Calculated results with some random noise added

| Compound | Symmetry | System | Theory | Remark | Result |
|---|---|---|---|---|---|
| 4H-SiC | P63mc | nearest-neighbor pair of an O atom occupying a C site and a Be atom occupying a Si site | approximate HSE06 | - | E_B (neutral) 6.49 eV |
| bixbyite Y2O3 | - | Ca on the Y sublattice directly beside a single N atom replacing O | approximate HSE06 | - | binding energy of the pair in charge state +3 1.64 eV |
| monoclinic HfO2 | - | C on the O sublattice and the Ti-on-Hf substitution side by side | approximate HSE06 | C_O–Ti_Hf(+6) may not be converged; the host may rearrange around C_O(+6); C_O(+6) may not be converged | binding energy (positive if they attract) (Fermi level at the host's own trapped hole's level) 0.49 eV |
| alpha-Al2O3 | R-3c | first-neighbour pair formed by substitutional N on the O site and Hf substituting for Al | approximate HSE06 | Hf_Al–N_O(+4) may not be converged; N_O(+4) may not be converged | binding energy (positive if they attract) (Fermi level at the valence band's top) -1.36 eV |
| zinc-blende InP | - | Mg on In's site next to N on P's site | approximate HSE06 | - | E_B (neutral) 0.64 eV |
| hexagonal La2O3 | P-3m1 | Zr substituting for La paired with a vacancy on the La site | approximate HSE06 | the host may rearrange around Zr_La–v_La(0); a level of Zr_La(0) may be missing; the host may rearrange around v_La(0) | E_B (neutral) 4.65 eV |
| baddeleyite (ZrO2) | - | vacant Zr site with F on the O sublattice as its nearest neighbour | approximate HSE06 | F_O–v_Zr can rearrange into a lower defect; v_Zr can rearrange into a lower defect | binding energy when E_F lies at mid-gap 1.75 eV |
| 2H-WS2 | - | O substituting for S paired with a H_i interstitial | approximate HSE06 | - | binding energy evaluated at the valence band's top 0.97 eV |
| α-quartz SiO2 | - | N replacing an O atom next to an extra, interstitial Na atom | approximate HSE06 | - | binding energy for N_O(-1) + Na_i(+1) → N_O–Na_i(0) 1.62 eV |
| wurtzite AlN | P63mc | S_N-S_N complex | approximate HSE06 | - | binding energy for S_N(0) + S_N(0) + e⁻ → S_N–S_N(-1) 0.27 eV |
| crystalline InGaZnO4, with Ga and Zn ordered in rows | - | Hf at an In site next to Li in place of one Zn atom | approximate HSE06 | - | charge-neutral pair binding energy 2.9 eV |
| silicon | - | one Sn atom in place of a host Si atom directly beside the Au-on-Si substitution | approximate HSE06 | - | binding energy, neutral complex from neutral partners -0.03 eV |